Estimated by a model fitted to DFT

hexagonal La2O3 (P-3m1), C on O's site next to Na on La's site by ML-estimated HSE (remark: shallow levels aren't counted) => transition level below conduction band (0/-2) 1.83 eV
4H-carborundum (No. 186), selenium–phosphorus complex (Se_C–P_C) by surrogate HSE (remark: shallow levels aren't counted) => transition level below conduction band (+2/+1) 0.97 eV
zincite (zinc monoxide), sulfur–germanium complex (S_O–Ge_Zn) by estimated HSE => binding energy (positive if they attract) (Ge_Zn(0) + S_O(0) → Ge_Zn–S_O(0)) 0.17 eV
BN (F-43m), W on B's site next to interstitial Co by ML-HSE => binding energy (positive if they attract) (W_B(+2) + Co_i(+2) → W_B–Co_i(+4)) -1.75 eV
InGaZnO4 (P2/m), Be on Ga's site next to La on Ga's site, an ordered alloy by ML-HSE (remark: shallow levels aren't counted) => transition level above valence band (+2/+1) 0.03 eV
aluminum(III) oxide (Al2O3) (No. 12), ruthenium hopping between interstitial positions, θ-phase, 2+ charge state by estimated r²SCAN => migration barrier 1.13 eV
baddeleyite-type hafnium(IV) oxide, silicon–selenium complex (Si_Hf–Se_O) by ML-estimated HSE (remark: shallow levels aren't counted) => transition level above valence band (+2/0) 1.97 eV
aluminium arsenide (AlAs) (No. 216), boron–vacancy pair moving on the aluminum sublattice, zinc-blende, 3- charge state by ML-estimated r²SCAN => migration barrier 2.21 eV
titanium(III) nitride (TiN) (No. 225), aluminum–vacancy pair moving on the nitrogen sublattice, rock-salt by ML-predicted r²SCAN => migration barrier 4.5 eV
c-elemental silicon, tellurium–silver complex (Te_Si–Ag_Si) by estimated HSE => binding energy (positive if they attract) (Ag_Si(-1) + Te_Si(+1) → Ag_Si–Te_Si(0)) 2.06 eV
rhombohedral perovskite lanthanum aluminium oxide, scandium–boron complex (Sc_Al–B_La) by estimated HSE => binding energy (positive if they attract) (B_La(+2) + Sc_Al(0) → B_La–Sc_Al(+2)) 0.7 eV
sinoite (disilicon dinitride oxide), hydrogen–sodium complex (H_i–Na_Si) by surrogate HSE => binding energy (positive if they attract) (Na_Si(-1) + H_i(+1) → Na_Si–H_i(0)) 2.5 eV